| compound | space group | case | theory | remark | result |
|---|---|---|---|---|---|
| orthorhombic Mg<sub>3</sub>Pt<sub>3</sub>Au<sub>2</sub>B | Pmc2<sub>1</sub>, orthorhombic | - | ML-DFT (r2SCAN) | - | predicted bandgap 0.0 eV |
| tetragonal stannic selenide (SnSe<sub>2</sub>) | P4<sub>2</sub>/nmc, tetragonal | P<sub>Se</sub> | ML-hybrid DFT (HSE06) | further charges may be stable | trap level E<sub>t</sub> − E<sub>v</sub> (0/-) 1.0 eV |
| monoclinic La<sub>3</sub>AsO<sub>3</sub> | C2/m, monoclinic | Va<sub>O</sub> | ML-r2SCAN with HSE06 band edges | further charges may be stable | trap level E<sub>t</sub> − E<sub>v</sub> (0/-) 1.1 eV |
| HfTa2ON4 | Cmcm | V on Hf's site | an ML model of the study of a defect (r2SCAN, against HSE06's band edges) | further charges may be stable | defect formation energy E<sub>f</sub> (E<sub>F</sub> at midgap, most favorable chemical potentials) 1.7 eV |
| monoclinic Ta<sub>4</sub>W<sub>2</sub>Al<sub>3</sub>C<sub>3</sub> | C2/c, monoclinic | - | ML-DFT (r2SCAN) | - | shear modulus G 135 GPa |
| orthorhombic Sc<sub>2</sub>OSe<sub>2</sub> | Pnma, orthorhombic | - | ML-r2SCAN+rVV10 | without LO-TO splitting | top zone-centre optical mode 594 cm^-1 |
| monoclinic Sc<sub>2</sub>TaC<sub>2</sub> | C2/c, monoclinic | (130) face | an ML model of the study of adsorption in HSE06 (starting from r2SCAN+rVV10's structures) | - | ΔE<sub>ads</sub>(CO) at the HSE06 level -3.6 eV |
| GaAs<sub>0.5625</sub>Sb<sub>0.4375</sub>/In<sub>0.125</sub>Al<sub>0.875</sub>As<sub>0.625</sub>P<sub>0.375</sub> heterostructure, strained to Al<sub>0.4375</sub>Ga<sub>0.5625</sub>As (001) | - | - | ML-HSE06+SOC | this method failed a lab check | CBO (In<sub>0.125</sub>Al<sub>0.875</sub>As<sub>0.625</sub>P<sub>0.375</sub> relative to GaAs<sub>0.5625</sub>Sb<sub>0.4375</sub>) -0.1 eV |
| Mg14Sc4Al8Zn2Rh15 | Pmma | - | ML-DFT (r2SCAN) | - | bulk modulus B 110 GPa |
| rhombohedral VGa<sub>2</sub>Pd<sub>4</sub> | R-3, rhombohedral | (21-34) face | ML-r2SCAN+rVV10 | - | workfunction 4.6 eV |
| orthorhombic Rb<sub>2</sub>VS<sub>3</sub> | Cmcm, orthorhombic | - | ML-r2SCAN+rVV10 | without LO-TO splitting | top zone-centre optical mode 482 cm^-1 |
| Mg5Al10Si5As8N12 | P-3 | - | ML-hybrid DFT (HSE06) | - | ε<sub>inf</sub> 6.1 |
| hexagonal Ta<sub>2</sub>V<sub>3</sub>Mn | P6<sub>3</sub>/mmc, hexagonal | (11-22) face | ML-DFT (r2SCAN) | - | specific surface energy 3.2 J/m^2 |
| orthorhombic Na<sub>3</sub>Ca<sub>2</sub>TaO<sub>6</sub> | Fddd, orthorhombic | - | ML-DFT (r2SCAN) | - | shear modulus G 62 GPa |
| PbSnO<sub>3</sub>/KNbO<sub>3</sub> heterostructure, strained to SrTiO<sub>3</sub> (001) | - | - | an ML model of a dielectric-dependent hybrid+SOC | this method failed a lab check | CBO (KNbO<sub>3</sub> relative to PbSnO<sub>3</sub>) -0.8 eV |
| tetragonal Rb<sub>3</sub>AgF<sub>4</sub> | I4/mmm, tetragonal | - | ML-hybrid DFT (HSE06) | - | predicted bandgap 4.2 eV |